| Compound | Theory | Remark | W_sep [J m⁻²] |
|---|---|---|---|
| FeB-type ZrGe(001)/tetragonal K2PdCl4(001) interface | ML-r2SCAN+rVV10 | this method failed a lab check | 0.73 |
| body-centered cubic Nb(110)/cubic KZnF3(100) interface | ML-r2SCAN+rVV10 | this method failed a lab check | 1.59 |
| R32 Ni3S2(10-11) on I-4 Zr3Te(110), fit 2 | ML-r2SCAN+rVV10 | this method failed a lab check | 3.67 |
| cubic TmMg(100)/trigonal BaZnO2(01-12) interface | ML-r2SCAN+rVV10 | this method failed a lab check | 2.86 |
| tetragonal Sn(110)/monoclinic CoGe(110) interface, fit 2 | ML-r2SCAN+rVV10 | this method failed a lab check | 2.33 |
| P63/mmc AuSn(10-11) on Pnma CaH2(001) | ML-r2SCAN+rVV10 | this method failed a lab check | 1.14 |
| B2 NdZn(110)/tetragonal TeO2(101) interface | ML-r2SCAN+rVV10 | this method failed a lab check | 3.23 |
| rhombohedral CsICl2(11-20)/rhombohedral CuAlO2(01-12) interface | ML-r2SCAN+rVV10 | this method failed a lab check | 0.40 |